# Output of a DFT surrogate for possibly hypothetical materials (not simulated directly)

[ML-r2SCAN+rVV10] monoclinic InSbTeS2 [P2_1/m]: estimated smallest valence-to-conduction band separation at the same k-point = 1.2 eV
[ML-HSE06 hybrid DFT] monoclinic Zn7V2Ba7C7O33 [Cm]: estimated smallest valence-to-conduction band separation at the same k-point = 4.5 eV
[ML-r2SCAN+rVV10] TbPu7In7SBr22 [P21/c] (remark: 4f levels left out): estimated smallest valence-to-conduction band separation at the same k-point = 0.3 eV
[ML-r2SCAN+rVV10] tetragonal PaK2Rb2Se4 [P4_2/mnm]: estimated smallest valence-to-conduction band separation at the same k-point = 0.8 eV
[ML-HSE06 hybrid DFT] orthorhombic AlLi3Rb4As2Te2 [Pccm]: estimated smallest valence-to-conduction band separation at the same k-point = 2.3 eV
[ML-r2SCAN+rVV10] CsTaSBr4 [C2]: estimated smallest valence-to-conduction band separation at the same k-point = 2.5 eV
[ML-HSE06 hybrid DFT] rhombohedral Hf2Rb3CS3Cl9 [R-3c]: estimated smallest valence-to-conduction band separation at the same k-point = 3.8 eV
[ML-r2SCAN+U] rhombohedral BaRh4O12As2 [R3m]: estimated smallest valence-to-conduction band separation at the same k-point = 1.2 eV
[ML-r2SCAN+rVV10] triclinic C4H6N2O4S [P-1]: estimated smallest valence-to-conduction band separation at the same k-point = 3.8 eV
[ML-HSE06 hybrid DFT] monoclinic CaKSbSe3 [P2_1/c]: estimated smallest valence-to-conduction band separation at the same k-point = 2.2 eV
[ML-r2SCAN+rVV10] BeGe2As2 [F222]: estimated smallest valence-to-conduction band separation at the same k-point = 0.9 eV
[ML-HSE06 hybrid DFT] trigonal Li3O3N [P3m1]: estimated smallest valence-to-conduction band separation at the same k-point = 2.9 eV